Task: estimate the ML-HSE06 with spin-orbit coupling where it matters result for Cr8O21 (space group P1).
Answer: average electron effective mass 13.6 m_0

Task: estimate the ML-r2SCAN+U result for SrV(SbO4)2 (space group P-3m1).
Answer: average electron effective mass 3.3 m_0